Estimated by a model fitted to DFT

{"formula": "Pm-3m LiTl(111) on R-3m SrSn2As2(0001)", "xc": "ML-estimated r2SCAN+rVV10", "work of separation [J/m²]": 0.6}
{"formula": "P-3m1 Ge2Sb2Te5(0001) on Fm-3m K2Te(111)", "xc": "ML-estimated r2SCAN+rVV10", "work of separation [J/m²]": 0.2}
{"formula": "NbC(100) (Fm-3m)/CaBr2(010) (Pnnm) junction", "xc": "ML-estimated r2SCAN+rVV10", "remark": "this method failed a lab check: work of separation", "work of separation [J/m²]": 0.4}
{"formula": "P6/mmm YCu5(0001) on R-3 MnTiO3(01-12)", "xc": "ML-estimated r2SCAN+rVV10", "remark": "this method failed a lab check: work of separation", "work of separation [J/m²]": 1.8}
{"formula": "MgMoN2(10-12) (P63/mmc)/Pb2ZrTiO6(110) (I4mm) [perovskite (100)] junction", "xc": "ML-estimated r2SCAN+rVV10", "work of separation [J/m²]": 1.9}
{"formula": "Nb3Te(110) (Pm-3n)/Cu2GeTe3(010) (Imm2) junction", "xc": "ML-estimated r2SCAN+rVV10", "work of separation [J/m²]": 2.7}
{"formula": "Fm-3m Rh(100) on Pmc21 AlInN2(010) [wurtzite (10-10)]", "xc": "ML-estimated r2SCAN+rVV10", "remark": "this method failed a lab check: work of separation", "work of separation [J/m²]": 3}
{"formula": "HfRu(110) (Pm-3m)/Ni3N(0001) (P6322) junction", "xc": "ML-estimated r2SCAN+rVV10", "work of separation [J/m²]": 4.8}